Properties predicted by machine learning (not calculations).

With ML-r2SCAN, we obtain for the (0001) surface of Li2Ni4O5 (space group P-3m1) a r²SCAN adsorption energy of H of 0.7 eV.

With ML-r2SCAN, we obtain for Ge1 Ru3 S8 (space group Pa-3, cubic) an average linear thermal expansivity at T = 300 K of 8 ppm/K.

Calculations on a neutral Y vacancy in Y3Co8Ge5 (space group Pm-3m) (Y-rich) with ML-r2SCAN yield a ΔEf of 2.8 eV.

Calculations on a CuAu(101)/tungsten trioxide (010) stack with ML-r2SCAN+rVV10 with HSE06 band edges yield an n-type Schottky barrier height of 0.1 eV.

With ML-r2SCAN+rVV10, we obtain for the (010) surface of Al17 Ge9 Mn4 N9 (space group Pmc21, orthorhombic) a work function Φ of 4.4 eV.

With ML-r2SCAN, we obtain for the (01-12) surface of Re2B3 (space group R-3m) a work function Φ of 4.9 eV.

Calculations on a film of amorphous beryllium oxide on indium arsenide with ML-r2SCAN with hybrid band edges (remark: a learned potential made the glass; this method failed a lab check) yield a ΔEc (BeO relative to InAs) of 4.8 eV.

With ML-HSE06 on a learned potential's paths, we obtain for Sr migration by the interstitial mechanism in Sr2Nb2TeO10 (space group Pbca) (charge: 2, path: the easiest) a migration energy ΔEm of 1.2 eV.

With ML-r2SCAN+rVV10, we obtain for amorphous TiOxNy (O:N = 62:38) (remark: a learned potential made the glass) a Young's modulus of elasticity of 159 GPa.

With ML-r2SCAN+rVV10, we obtain for orthorhombic barium titanate (100)/rubidium iodide (100) (remark: this method failed a lab check) a work of interfacial separation of 0.4 J m-2.

With ML-r2SCAN, we obtain for RhGa on silicon(100), with Mg segregated at the interface an interfacial energy per unit area (γ_int) of 0.4 J m-2.

With ML-r2SCAN, we obtain for the (001) surface of K1 O8 Pr1 Se2 (space group P-1, triclinic) (from the bulk band edges) (remark: 4f levels left out) an IP of 7.9 eV.

With ML-PBE0, we obtain for Ga1 Hf1 O21 Si5 Y5 (space group P1, triclinic) an E_f of -3.3 eV/atom.

Calculations on amorphous Al0.65Ta0.35O1.85 with ML-r2SCAN (remark: a learned potential made the glass) yield an estimated E_gap (incl. tail states) of 3.9 eV.

With ML-r2SCAN+rVV10, we obtain for amorphous Mg0.43Te0.24S0.33 (remark: a learned potential made the glass) a formation energy of -1.1 eV/atom.

With ML-HSE06, we obtain for Cl3 H12 N5 Os1 Pb14 (space group C2/c, monoclinic) an estimated energy gap of 1.2 eV.